{"formula": "ScN(11-20) surface", "sg": "P6_3mc", "case": "from the bulk band edges", "xc": "ML-r2SCAN", "ionization energy [eV]": 3.84}
{"formula": "Mn2SO6(100) surface", "sg": "P4_2/mnm", "case": "from the bulk band edges", "xc": "ML-HSE06", "ionization energy [eV]": 8.48}
{"formula": "CdH2P2O7", "sg": "P-4", "case": "(100) surface, from the bulk band edges", "xc": "ML-HSE06", "ionization energy [eV]": 9.66}
{"formula": "MgSbO(PO4)", "sg": "C2/c", "case": "(100) surface, from the bulk band edges", "xc": "ML-HSE06", "ionization energy [eV]": 6.69}
{"formula": "Cs2TlZn2F7(001) surface", "sg": "I4/mmm", "case": "from the bulk band edges", "xc": "ML-r2SCAN", "ionization energy [eV]": 5.11}
{"formula": "Pu2O3Cl2(010) surface", "sg": "P-1", "case": "from the bulk band edges", "xc": "ML-r2SCAN+rVV10", "ionization energy [eV]": 6.72}
{"formula": "Ge10Te3Se5S2(11-20) surface", "sg": "R-3c", "case": "from the bulk band edges", "xc": "ML-HSE06", "ionization energy [eV]": 4.73}
{"formula": "chalcopyrite AgGaTe2(110) surface", "case": "from the bulk band edges", "xc": "ML-r2SCAN+rVV10", "ionization energy [eV]": 5.11}
{"formula": "CdSe(102) surface", "sg": "P4_2/mmc", "case": "from the bulk band edges", "xc": "ML-r2SCAN", "ionization energy [eV]": 5.86}
{"formula": "ordered Sr0.5Ba0.5F2(110) surface", "sg": "Cmc2_1", "case": "from the bulk band edges", "xc": "ML-r2SCAN", "ionization energy [eV]": 7.18}
{"formula": "K2Si2O5(001) surface", "sg": "P2_1/c", "case": "from the bulk band edges", "xc": "ML-r2SCAN", "ionization energy [eV]": 5.04}
{"formula": "MgInAlS4(10-14) surface", "sg": "R3m", "case": "from the bulk band edges", "xc": "ML-r2SCAN+rVV10", "ionization energy [eV]": 6.28}
{"formula": "Y2WO6", "sg": "P2/c", "case": "(013) surface, from the bulk band edges", "xc": "ML-r2SCAN", "ionization energy [eV]": 7.11}
{"formula": "BaCaFeF7(110) surface", "sg": "P2/c", "case": "from the bulk band edges", "xc": "ML-HSE06", "ionization energy [eV]": 8.87}
{"formula": "Rb2Cu(H2As2O7)2·2H2O(1-10) surface", "sg": "P-1", "case": "from the bulk band edges", "xc": "ML-HSE06", "ionization energy [eV]": 7.70}
{"formula": "SrCo2(AsO4)2(10-11) surface", "sg": "R-3", "case": "from the bulk band edges", "xc": "ML-r2SCAN+U", "ionization energy [eV]": 6.34}
{"formula": "CuBS2", "sg": "P21/c", "case": "(010) surface, from the bulk band edges", "xc": "ML-HSE06", "ionization energy [eV]": 5.85}
{"formula": "LiY4NiO8", "sg": "Cmmm", "case": "(110) surface, from the bulk band edges", "xc": "ML-r2SCAN+U", "ionization energy [eV]": 4.25}
{"formula": "Sr3TiO5", "sg": "I4/mcm", "case": "(101) surface, from the bulk band edges", "xc": "ML-HSE06", "ionization energy [eV]": 5.53}
{"formula": "Cr2WO6", "sg": "P42/mnm", "case": "(110) surface, from the bulk band edges", "xc": "ML-r2SCAN+U", "ionization energy [eV]": 7.19}
{"formula": "SrTiTeO6(11-22) surface", "sg": "P312", "case": "from the bulk band edges", "xc": "ML-r2SCAN", "ionization energy [eV]": 7.57}
{"formula": "C15H26O3S(012) surface", "sg": "P1", "case": "from the bulk band edges", "xc": "ML-r2SCAN", "ionization energy [eV]": 5.49}
{"formula": "MnFeF5(010) surface", "sg": "P2_1/c", "case": "from the bulk band edges", "xc": "ML-r2SCAN+U", "ionization energy [eV]": 6.78}
{"formula": "Ba9HfTa6Zn2Co3O31(010) surface", "sg": "Cm", "case": "from the bulk band edges", "xc": "ML-HSE06", "ionization energy [eV]": 5.98}